These calculated values have been blurred a little, so none is exact

Crystal & Symmetry & System & Method & Remark & Result \\
\hline
monoclinic HfO$_2$ & P2$_1$/c, No. 14 & Sr atom occupying a Hf lattice site paired with a Ti atom occupying a Hf lattice site & approximate HSE06 & the host may rearrange around Sr_Hf–Ti_Hf(+1); a lower state of Sr_Hf–Ti_Hf(+1) may be missing; the host may rearrange around Sr_Hf(+1) & binding energy (positive if they attract) (Sr_Hf(+1) + Ti_Hf(0) → Sr_Hf–Ti_Hf(+1)) 0.36 eV \\
4H-SiC & P6$_3$mc, No. 186 & antisite C on the Si sublattice paired with a Ti atom occupying a Si lattice site & approximate HSE06 & - & binding energy (positive if they attract) (Fermi level at the conduction band's bottom) 0.43 eV \\